Zr₃Pd₂Au₂ [C2/m, no. 12]
functional: ML-r2SCAN
hyperbolic spectral bandwidth Δ(ħω): 0.000 eV

In4Au3Ag [P4/mmm]
functional: ML-r2SCAN
hyperbolic spectral bandwidth Δ(ħω): 0.000 eV

Tb2Ir2Pb [C2/c]
functional: ML-r2SCAN
hyperbolic spectral bandwidth Δ(ħω): 0.000 eV

Ni₂Sc₂Ge₂O [I4/mmm, no. 139]
functional: ML-r2SCAN
hyperbolic spectral bandwidth Δ(ħω): 0.000 eV